A machine-learned model estimated all of the following values to approximate the stated functional; they are not calculations or measurements. Some random noise has been added.

For the Bi(0001)/CoSi2(110) (fluorite structure) interface after the addition of H at a coverage of 2.00 ML (remark: this method has passed no lab check, and failed one on pairs that react), the work of separation (relaxed separated slabs minus the joined interface, per unit area, with the impurity on its preferred side) at the ML-estimated r2SCAN+rVV10 level of theory is about 0.3 J/m².
Evaluating the relaxed separation work for AgMg(110) on orthorhombic perovskite-type LaScO3(100) with an amount of Mn equivalent to 0.83 ML between them (remark: this method failed a lab check: a work of adhesion's change between two substrates) with ML-estimated r2SCAN+rVV10 gives 2.03 J/m².
Note that the ML-estimated r2SCAN+rVV10 relaxed separation work (lower of the values for leaving the impurity on the film or on the substrate) for a film of Ir(111) on BaO-ended BaSnO3(001) (cubic perovskite structure) with O at 1/4 monolayer coverage at the interface (remark: this method failed a lab check: a work of adhesion's change between two substrates) is 0.68 J/m2.
The ML-estimated r2SCAN functional places the impurity-modified work of separation for the interface between Mo(110) and berlinite-type AlPO4(10-12) containing 3/4 ML of B (remark: not checked against measurements) at 0.58 J/m2.
